Approximate values: calculated results with some random noise added.

Here the E_b ((Te_As-v_Ga)′′ from Te_As^{•} + v_Ga′′′, positive = bound) for Te on As's site next to a vacancy of Ga in zinc-blende GaAs (F-43m) (remark: v_Ga can rearrange into a lower defect) is given by approximate HSE06 as 1.7 eV.
[approximate r²SCAN] The energy of the highest-lying transition state in which the impurity atom moves for diffusion of the Se_As-v_As complex in cubic aluminum arsenide (F-43m, zinc-blende, q=+2) (remark: The guest and the vacancy have formal charges of one sign, so they may repel, and be kept together only by the definition) is 2.11 eV.
Approximate r²SCAN predicts the E_b ((C_O-La_Hf)^{×} from C_O^{•} + La_Hf′, positive = bound) for the C-La pair (C_O–La_Hf) in ferroelectric orthorhombic hafnium oxide to be about 0.73 eV.
When a film of AuIn2 on 4H-SiC (000-1) (remark: this method failed its lab check) is treated with approximate r2SCAN with HSE06 band edges, the n-type Schottky barrier height is about 1.42 eV.
For a system consisting of diffusion of the B_Si-v_Si complex in hexagonal silicon carbide (P6_3mc, 4H, q=-2, unpaired electrons: 3), the approximate HSE06 migration barrier in the (0 0 1) plane is about 3.52 eV.
If approximate HSE06 is used for an interstitial sodium impurity at the film-substrate interface of GaAs on Ge(110) (1.46×10¹⁴ per cm²), the resulting segregation energy from bulk Ge is about -0.1 eV.
The approximate r²SCAN prediction for the E_m (3D, upper bound) of interstitial Br diffusion in tetragonal tin monoxide (P4/nmm, tetragonal, q=-1) (remark: The lowest form's or the saddle's largest moves, in the smaller cell and then in HSE06, add up to over 0.8 Å, so HSE06's value is less sure) is about 1.61 eV.
Next is the Bi-Sb pair (Bi_Si–Sb_Si) in diamond cubic silicon (Fd-3m), where approximate HSE06 puts the E_b (neutral defects, positive = bound) at 0.26 eV.
As for the F-N pair (F_C–N_i) in 4H-silicon carbide (remark: F_C–N_i can rearrange into a lower defect; N_i can rearrange into a lower defect), the E_b (neutral defects, positive = bound) with approximate HSE06 comes out at 3.67 eV.
For a system consisting of interstitial F diffusion in hexagonal silicon carbide (P6_3mc, 4H, q=+1), the approximate r²SCAN migration barrier in the (0 0 1) plane is about 1.59 eV.
Using approximate r²SCAN, we find that the E_m (3D, upper bound) for Si migration by the interstitial mechanism in ZrO2 (P21/c, monoclinic, charge +4) is about 3.0 eV.
Result for an interstitial lithium impurity at the film-substrate interface of Si0.5Ge0.5 on Si(001) (0.84×10¹⁴ per cm²) (remark: the alloy is an ordered stand-in), approximate r²SCAN level, interface segregation energy with respect to a bulk-like site in Si0.5Ge0.5: 0.03 eV.
